Surrogate-model predictions

The F_i-K_i complex in monoclinic HfO2 in P21/c was studied in ML-estimated HSE06 (remark: shallow levels aren't counted), where its +1/0 thermodynamic level below the CBM equals 4.66 eV.

Within ML-estimated HSE06, a nearest-neighbor pair of substitutional Ti on the Si sublattice and a Bi atom occupying a Si site in 4H-SiC is found to have a binding energy of the complex formed via Bi_Si(-1) + Ti_Si(0) → Bi_Si–Ti_Si(-1) of 0.26 eV.